Calculated results with some random noise added

monoclinic HfO2 (space group P21/c), complex of the F-on-O substitution and a single Sr atom replacing Hf at nearest-neighbour separation by approximate HSE06 -> stabilization energy of the pair in F_O(+1) + Sr_Hf(-2) → F_O–Sr_Hf(-1) 1.06 eV
quartz (SiO2) (space group P3221), C on the Si site next to a N atom occupying an O site by approximate HSE06 -> binding energy for E_F pinned at mid-gap 0.34 eV
α-Al2O3, N_O substitutional defect and N substituting for O on neighbouring sites by approximate HSE06 -> Fermi-level-dependent binding energy at the conduction band's bottom -0.04 eV
4H-silicon carbide, Mg atom occupying a Si lattice site paired with a vanadium atom occupying a Si lattice site by approximate HSE06 -> transition level above valence band (+1/0) 0.23 eV